Estimates for ideal, clean interfaces

With surrogate r2SCAN+rVV10, we obtain for Ir2P(110) grown on Fe(110) a work of separation of 4.8 J/m^2.
Calculations on I41md NbP(103) on R-3m LiCoO2(10-14) with surrogate r2SCAN+rVV10 (remark: this method failed a lab check: work of separation) yield a work of separation of 1.4 J/m^2.
With surrogate r2SCAN+rVV10, we obtain for V2B3(010) grown on Ti3SiC2(10-12) a work of separation of 4.4 J/m^2.
With surrogate r2SCAN+rVV10, we obtain for P6/mmm NbAu2(11-20) on P-6m2 InSe(0001) (remark: this method failed a lab check: work of separation) a work of separation of 0.9 J/m^2.
With surrogate r2SCAN+rVV10, we obtain for Pm-3m FeRh(100) on Fd-3m ZnAl2O4(100) (remark: this method failed a lab check: work of separation) a work of separation of 3.1 J/m^2.
With surrogate r2SCAN+rVV10, we obtain for Ir(001) on B2O3(01−11) (trigonal boria structure) (remark: this method failed a lab check: a work of adhesion's change between two substrates) a work of separation of 0.5 J/m^2.
Calculations on P-4m2 InGaP2(100) [zincblende (110)] on Pbam Bi2Al4O9(100) with surrogate r2SCAN+rVV10 yield a work of separation of 0.8 J/m^2.
Calculations on Mg(0001) on Li2SiO3(100) with surrogate r2SCAN+rVV10 (remark: this method failed a lab check: a work of adhesion's change between two substrates) yield a work of separation of 0.5 J/m^2.
With surrogate r2SCAN+rVV10, we obtain for Ta2AlC(0001) grown on cubic CdSe(110) (remark: this method failed a lab check: work of separation) a work of separation of 2.3 J/m^2.
With surrogate r2SCAN+rVV10, we obtain for P4/mbm Mo3B2(201) on P21/m Ir4Si5(001) a work of separation of 3.6 J/m^2.
Calculations on GdTaO4(001) grown on NdScO3(100) with surrogate r2SCAN+rVV10 yield a work of separation of 2.1 J/m^2.
With surrogate r2SCAN+rVV10, we obtain for Fe2B(001) grown on K3AuO(110) (remark: this method failed a lab check: work of separation) a work of separation of 0.4 J/m^2.
With surrogate r2SCAN+rVV10, we obtain for SiC(111)A (F-43m) grown on CrCl3(0001) a work of separation of 0.4 J/m^2.
Calculations on Pr(0001) grown on W5Si3(110) with surrogate r2SCAN+rVV10 yield a work of separation of 3.2 J/m^2.
Calculations on Fm-3m Pb(111) on C2/m Ni3Sn4(100) with surrogate r2SCAN+rVV10 yield a work of separation of 1.9 J/m^2.
Calculations on Hf5Ge3(10-10) grown on ZrSi2(010) with surrogate r2SCAN+rVV10 yield a work of separation of 4.3 J/m^2.
With surrogate r2SCAN+rVV10, we obtain for Hf(0001) on VN(110) (rock salt structure) (remark: this method has passed no lab check, and failed one on pairs that react) a work of separation of 4.9 J/m^2.
With surrogate r2SCAN+rVV10, we obtain for Nb2B3(010) grown on BAsO4(100) (remark: this method failed a lab check: work of separation) a work of separation of 2.9 J/m^2.
Calculations on V3B2(110) grown on fcc Co(110) with surrogate r2SCAN+rVV10 yield a work of separation of 5 J/m^2.
With surrogate r2SCAN+rVV10, we obtain for Be(0001) on Hf-terminated HfB2(0001) (remark: this method has passed no lab check, and failed one on pairs that react) a work of separation of 4.2 J/m^2.
Calculations on P63/mmc AuSn(10-11) on Pm-3m KHgF3(100) with surrogate r2SCAN+rVV10 (remark: this method failed a lab check: work of separation) yield a work of separation of 1.9 J/m^2.
With surrogate r2SCAN+rVV10, we obtain for Ta2AlC(0001) grown on WB2(0001) a work of separation of 6.9 J/m^2.
Calculations on P4/mmm CoPt(101) on Fm-3m TiN(100) with surrogate r2SCAN+rVV10 yield a work of separation of 2.3 J/m^2.
With surrogate r2SCAN+rVV10, we obtain for ScSi(111) grown on CuAlSe2(101) (remark: this method failed a lab check: work of separation) a work of separation of 1.1 J/m^2.